Estimates, from a fitted model

# ML-estimated lattice component of the thermal conductivity [W m⁻¹ K⁻¹]
AgSbO2 = 1.8
PrAuPd = 2.0
Pb3Co = 1.2
EuCr2As0.8Bi1.2 = 2.9
As6Cu7S13 = 2.5
LaSb12Co4 = 2.4
Se6Si3Tl2 = 1.0
FeSb2S (Im-3) = 3.9
Ce0.91Fe4Ga3.591Sb8.379 = 1.8
SrCu2S2 (Pnma) = 1.8
Cu2ZnGeO4 = 2.8
AuCoNb (F-43m) = 7.1
Eu0.576Sr0.384Rh4Sb11.94 (Im-3) = 2.0
YNi0.78Co0.22Sb (F-43m) = 3.4
PbBi0.24Sb1.76Te4 = 0.68
SiAg3P7 = 1.7